ML estimates for materials that may not exist:

Zn and Ti on each other's sites in cubic ZnTiF6 (zinc fluorotitanate) (Fm-3m) (charge: 0) was studied in ML-DFT-r2SCAN, where its energy to exchange two nearby atoms equals 1.7 eV.
Bi and Ta on each other's sites in BiTaO4 (P-1) (charge: 0) was studied in ML-DFT-r2SCAN, where its energy to exchange two nearby atoms equals 2.3 eV.
Zr and C on each other's sites in trigonal ZrTa2C3 (P-3m1) (charge: 0) was studied in ML-DFT-r2SCAN, where its energy to exchange two nearby atoms equals 11.2 eV.
Within ML-DFT-r2SCAN, Pt and Ge on each other's sites in cubic SrPtGe (P213) (charge: 0) is found to have an energy to exchange two nearby atoms of 2.1 eV.
Ba and I on each other's sites in Ba(IO3)2 (Pbcn) (charge: 0) was studied in ML-DFT-r2SCAN, where its energy to exchange two nearby atoms equals 3.0 eV.
Within ML-DFT-r2SCAN, Zn and Si on each other's sites in triclinic Fe3Zn2Si3 (P-1) (charge: 0) is found to have an energy to exchange two nearby atoms of 0.3 eV.
Within ML-DFT-r2SCAN, In and Pt on each other's sites in orthorhombic In4Si3Pt9 (C2221) (charge: 0) is found to have an energy to exchange two nearby atoms of 1.6 eV.
O and Re on each other's sites in monoclinic ReO2 (rhenium(IV) oxide) (C2/c) (charge: 0) was studied in ML-r2SCAN+rVV10, where its energy to exchange two nearby atoms equals 9.0 eV.
Fe and Hf on each other's sites in FeHf(SO4)3 (Cc) (charge: 0) was studied in ML-r2SCAN+U, where its energy to exchange two nearby atoms equals 1.2 eV.
Within ML-DFT-r2SCAN, In and Ga on each other's sites in InGa5N4 (P-4m2) (charge: 0) is found to have an energy to exchange two nearby atoms of 0.1 eV.
Se and Mg on each other's sites in MgBe3Se4 (I-42m) (charge: 0) was studied in ML-r2SCAN+rVV10, where its energy to exchange two nearby atoms equals 5.1 eV.
Within ML-DFT-r2SCAN, Ag and Si on each other's sites in triclinic SiAg5PS7 (P1) (charge: 0) is found to have an energy to exchange two nearby atoms of 2.4 eV.
Ti and La on each other's sites in La2Ti2O7 (Fd-3m) (charge: 0) was studied in ML-DFT-r2SCAN, where its energy to exchange two nearby atoms equals 2.6 eV.
Within ML-DFT-r2SCAN, Co and Cr on each other's sites in orthorhombic CoCr (Pmma) (charge: 0) is found to have an energy to exchange two nearby atoms of 0.0 eV.
Within ML-r2SCAN+rVV10, Cd and Te on each other's sites in trigonal CdTe (cadmium(II) telluride) (P3221) (charge: 0) is found to have an energy to exchange two nearby atoms of 3.1 eV.
Within ML-r2SCAN+rVV10, As and Pd on each other's sites in tetragonal AgPdAs2 (I-42d) (charge: 0) is found to have an energy to exchange two nearby atoms of 1.2 eV.
Within ML-DFT-r2SCAN, Cu and Pb on each other's sites in hexagonal Ga5Cu3Ag10Pb9 (P-62m) (charge: 0) is found to have an energy to exchange two nearby atoms of 0.6 eV.
Within ML-DFT-r2SCAN, Sr and Co on each other's sites in monoclinic Sr3Co (Cm) (charge: 0) is found to have an energy to exchange two nearby atoms of 2.0 eV.
Al and La on each other's sites in cubic La3AlO (Pm-3m) (charge: 0) was studied in ML-r2SCAN+rVV10, where its energy to exchange two nearby atoms equals 3.8 eV.
Within ML-DFT-r2SCAN, Cr and Pt on each other's sites in tetragonal CrCo2Pt (P4/mmm) (charge: 0) is found to have an energy to exchange two nearby atoms of 0.8 eV.
Sr and Ge on each other's sites in monoclinic Sr2GeO4 (strontium orthogermanate) (P21/c) (charge: 0) was studied in ML-DFT-r2SCAN, where its energy to exchange two nearby atoms equals 5.8 eV.
Within ML-DFT-r2SCAN, C and Zr on each other's sites in Zr7TaNb7SiC16 (I41/amd) (charge: 0) is found to have an energy to exchange two nearby atoms of 10.7 eV.
Mn and Sr on each other's sites in rhombohedral Sr3Mn2O6 (R-3c) (charge: 0) was studied in ML-r2SCAN+U, where its energy to exchange two nearby atoms equals 3.6 eV.
Within ML-DFT-r2SCAN, Mg and Sc on each other's sites in orthorhombic MgSc2O4 (Pnma) (charge: 0) is found to have an energy to exchange two nearby atoms of 0.7 eV.